Surrogate-model predictions for possibly hypothetical materials.

We ran ML-r²SCAN+rVV10 on two-layer PtBiAs<sub>2</sub>Se<sub>6</sub> (bulk space group 148) (remark: this method failed a lab check) and found that its work of separation is 0.348 J/m².

When the Ni–Pd antisite pair in NiPd<sub>2</sub>Al<sub>3</sub> (P4/mmm) (charge: 0) is calculated with ML-r²SCAN, the energy to exchange two nearby atoms is 0.18 eV.

When Hf<sub>5</sub>ZrC<sub>3</sub> (C2/m) is calculated with ML-HSE06, the predicted band gap is 0.00 eV.

We ran ML-r²SCAN on ZrPd<sub>3</sub> deposited on AlGaSb<sub>2</sub>(001) and found that its interface energy is 0.68 J/m².

When the In<sub>2</sub>Te<sub>5</sub> homobilayer is calculated with ML-r²SCAN+rVV10 (remark: this method failed a lab check), the work of separation is 0.283 J/m².

We ran ML-r²SCAN on the Rb–Tb antisite pair in RbTbO<sub>2</sub> (R-3m) (charge: 0) and found that its energy to exchange two nearby atoms is 2.90 eV.

We ran ML-r²SCAN+rVV10 on RbSe2O5 (C2/c) (at 300 K) and found that its isotopically pure lattice thermal conductivity is 0.86 W/(m K).

When RuVW (Imma) is calculated with ML-r²SCAN+rVV10, the bulk modulus is 291 GPa.